Estimated by a model fitted to DFT

{"formula": "I41/amd Mo2N(001) on P21/m Ir4Si5(001)", "xc": "estimated r2SCAN+rVV10", "interfacial work of separation [J/m2]": 3.34}
{"formula": "SrTiO3 (100) [Pm-3m] covered by RuAs2 (010) [Pnnm]", "xc": "estimated r2SCAN+rVV10", "interfacial work of separation [J/m2]": 0.55}
{"formula": "TiW (110) [Fd-3m] [bcc (110)] covered by TaB (001) [Cmcm]", "xc": "estimated r2SCAN+rVV10", "interfacial work of separation [J/m2]": 5.36}
{"formula": "CsH (100) [Fm-3m] covered by ZrCoBi (110) [F-43m]", "xc": "estimated r2SCAN+rVV10", "interfacial work of separation [J/m2]": 0.72}